Output of a DFT surrogate for possibly hypothetical materials (not calculations)

U₂MgB₃ (space group Cmmm) / ML-DFT (r2SCAN) / shear modulus: 83 GPa
CoPt2SbO8 (space group Imm2) / ML-r²SCAN+U / shear modulus: 93 GPa
PdPtAu₂ (space group R3m) / ML-DFT (r2SCAN) / shear modulus: 40.5 GPa
HfCr₂Sn₅As₉ (space group Cm) / ML-DFT (r2SCAN) / shear modulus: 35.0 GPa
Te₆P₈Se₃O₃ (space group P-1) / ML-r²SCAN+rVV10 / shear modulus: 10.3 GPa
Bi₃₁MoAs₁₆S₃₁Br (space group Pm) / ML-r²SCAN+rVV10 / shear modulus: 19.9 GPa
Mg₈Hg₆Te₃Se₉I₄ (space group P-1) / ML-r²SCAN+rVV10 / shear modulus: 10.2 GPa
Y₄In₃Sn (space group I4/mmm) / ML-DFT (r2SCAN) / shear modulus: 22.5 GPa
Mn₄Ru₄PtGa (space group P4/mmm) / ML-DFT (r2SCAN) / shear modulus: 105 GPa
Ni₂GeTe₃ (space group P2₁) / ML-r²SCAN+rVV10 / shear modulus: 48.8 GPa
Ba₂CrOF₆ (space group Cc) / ML-r²SCAN+U / shear modulus: 28.6 GPa
TiBe₂In₄B₂ (space group P2) / ML-DFT (r2SCAN) / shear modulus: 44.2 GPa
TiAs₄O₁₂ (space group P2₁/c) / ML-DFT (r2SCAN) / shear modulus: 45.4 GPa
SrMgCdP₂ (space group C2/m) / ML-DFT (PBEsol) / shear modulus: 31.9 GPa
Ca₇MgAl₈Ag₁₂ (space group P4/nmm) / ML-DFT (r2SCAN) / shear modulus: 24.6 GPa
Fe₃Au₅ (space group P-6m2) / ML-DFT (r2SCAN) / shear modulus: 32.7 GPa
HfZr₃Al (space group I4mm) / ML-DFT (r2SCAN) / shear modulus: 44.6 GPa
Sr4Zn6Te3Se6S (space group Cmc21) / ML-DFT (r2SCAN) / shear modulus: 22.1 GPa
Ni₃CdGe₂ (space group P6/mmm) / ML-DFT (PBEsol) / shear modulus: 62 GPa
Hf₃GeTe₄P₄S₁₂ (space group P1) / ML-r²SCAN+D4 / shear modulus: 11.3 GPa
Sr₈Sn₂Ge₃Pd (space group P422) / ML-DFT (r2SCAN) / shear modulus: 23.0 GPa
NiRh₁₅As₈ (space group P-42m) / ML-DFT (r2SCAN) / shear modulus: 71 GPa
Y₂IrAl (space group P2₁2₁2) / ML-DFT (r2SCAN) / shear modulus: 27.6 GPa
Dy₂Ta₅Ti₂Al (space group P3m1) / ML-DFT (PBEsol) / shear modulus: 39.9 GPa
Dy3Y3Al6Cu2Pt4 (space group R-3m) / ML-DFT (r2SCAN) / shear modulus: 45.7 GPa
Ba5Si3P (space group P63/mcm) / ML-DFT (r2SCAN) / shear modulus: 17.8 GPa
CaAgSb (space group P6₃mc) / ML-r²SCAN+rVV10 / shear modulus: 32.4 GPa
Fr₂NaSmCl₆ (space group Fm-3m) / ML-r²SCAN+rVV10 / shear modulus: 13.5 GPa
O5Pu7 (space group Pmm2) / ML-DFT (r2SCAN) / shear modulus: 44.9 GPa
Sr₂Sn₄PdRh (space group I4/mcm) / ML-DFT (r2SCAN) / shear modulus: 30.3 GPa
SiPF₇ (space group P2₁3) / ML-DFT (r2SCAN) / shear modulus: 3.63 GPa
Mg2PdAu4Al (space group R-3m) / ML-DFT (r2SCAN) / shear modulus: 27.4 GPa